amorphous Ga73H13N14 at 2.321 g/cm³ / ML-r2SCAN+rVV10 (remark: a learned potential made the glass) / formation energy 0.01 eV/atom
amorphous Ti71Mg29 oxide / ML-r2SCAN+rVV10 (remark: a learned potential made the glass) / formation energy -3.25 eV/atom
glassy Sn₅₁Ge₂₆Se₂₃ / ML-r2SCAN+rVV10 (remark: a learned potential made the glass) / formation energy -0.01 eV/atom
melt-quenched amorphous Fe₈₂Co₉Hf₉ / ML-r²SCAN (remark: a learned potential made the glass) / formation energy 0.06 eV/atom
amorphous Hf91Ge5Te4 oxide / ML-r2SCAN+rVV10 (remark: a learned potential made the glass) / formation energy -3.54 eV/atom
amorphous Bi47Pb40Ba13 oxide / ML-r2SCAN+rVV10 (remark: a learned potential made the glass) / formation energy -1.43 eV/atom
melt-quenched amorphous Co₆₃P₃₁Ta₆ / ML-r²SCAN (remark: a learned potential made the glass) / formation energy -0.30 eV/atom
glassy La₀.₅₉Ba₀.₂₂Si₀.₁₉O₀.₈₄N₀.₄₃ / ML-r2SCAN+rVV10 (remark: a learned potential made the glass) / formation energy -2.70 eV/atom
melt-quenched amorphous Co₆₁B₁₉Cr₁₃Ta₇ / ML-r²SCAN (remark: a learned potential made the glass) / formation energy 0.06 eV/atom
glassy GeO₂-TiO₂-Nb₂O₅-PbO (molar ratio 47.3:39.8:7.5:5.4) / ML-r2SCAN+rVV10 (remark: a learned potential made the glass) / formation energy -2.45 eV/atom
glassy Si₀.₇₁B₀.₁₃Al₀.₀₈Sr₀.₀₈O₁.₀₂N₀.₅₃ / ML-r2SCAN+rVV10 (remark: a learned potential made the glass) / formation energy -2.26 eV/atom
glassy SiO₂-Li₂O-Y₂O₃ (molar ratio 83.7:9.9:6.4) / ML-r2SCAN+rVV10 (remark: a learned potential made the glass) / formation energy -3.02 eV/atom